# Estimates from a network trained on simulations for real and hypothetical materials

With ML-r²SCAN, we obtain for NaAlSe<sub>2</sub>O<sub>8</sub> (C2/m) a m<sub>e</sub>* of 0.6 m0.
With ML-r²SCAN, we obtain for Ta<sub>4</sub>Ti<sub>3</sub>Ba<sub>2</sub>O<sub>18</sub> (P2<sub>1</sub>/c) a m<sub>e</sub>* of 2.1 m0.